Values estimated by a neural network for real and hypothetical materials (not calculations)

Calculations on CaSbF6 (R-3) with ML-r2SCAN meta-GGA yield a static dielectric constant κ of 6.26.
With ML-r2SCAN meta-GGA, we obtain for intermetallic Mg6PtSn2 (Immm) a bulk modulus B of 51.6 GPa.
Calculations on melt-quenched amorphous hafnium phosphorus magnesium oxide (Hf0.72P0.16Mg0.12O1.96) with ML-r2SCAN meta-GGA (remark: a learned potential made the glass) yield a static relative permittivity ε_r of 14.7.
Calculations on Sc2Ir2Ga3Sr (Cm) with ML-r2SCAN meta-GGA yield a bulk modulus B of 81 GPa.